Estimates from a network trained on simulations (not first-principles results).

Task: estimate the ML-r2SCAN result for SrCu2S2 (space group Fddd, no. 70).
Answer: hole mass parallel to the c-axis 1.5 m_0

Task: estimate the ML-r2SCAN result for Gd7AcO12 (space group I212121, no. 24).
Answer: hole mass parallel to the c-axis 6 m_0